Learned estimates of DFT results for real and hypothetical materials:

With ML-r2SCAN, we obtain for Li9Pu2U4CuS20 [#71] a shear modulus of 24.8 GPa.

Calculations on Mg31ZrC48 [#8] with ML-r2SCAN yield a bulk modulus of 119 GPa.

With ML-HSE06, we obtain for NbMoN3 [#99] a predicted band gap of 0.00 eV.

Calculations on V2CCu [#194] with ML-r2SCAN yield a phonon-limited resistivity at 300 K of 31.4 μΩ cm.

Calculations on In0.25Al0.75As0.5625P0.4375/Al0.6875Ga0.3125As0.4375Sb0.5625 on GaSb(001) with ML-HSE06 with spin–orbit coupling (remark: this method failed a lab check) yield a hole barrier from the first layer into the second of -0.39 eV.

With ML-r2SCAN+rVV10, we obtain for K3Lu(AsO4)2 [P-3m1] a predicted band gap of 4.67 eV.

With ML-r2SCAN, we obtain for Ba3ZnRu2O9 [#15] an energy of formation of -2.13 eV/atom.

With ML-r2SCAN, we obtain for a (010)-oriented Ba2AlGe surface [#38] a surface energy of 0.38 J/m2.

Calculations on a carbon monovacancy (VC) in Al8CdFe2Te6C4O2 [#82] with ML-DD-RSH-CAM (remark: further charges may be stable) yield a transition level above valence band (+1/0) of 0.80 eV.

With ML-HSE06, we obtain for a gallium monovacancy (VGa) in BiGaAu2S6 [#11] (remark: further charges may be stable) a transition level above valence band (0/-1) of 0.64 eV.

Calculations on MgZrNi2Sb2 [#122] with ML-DD-r2SCANH with spin-orbit coupling yield a predicted band gap of 0.47 eV.

With ML-r2SCAN, we obtain for Hf4SnC2Bi [#187] an energy of formation of -0.74 eV/atom.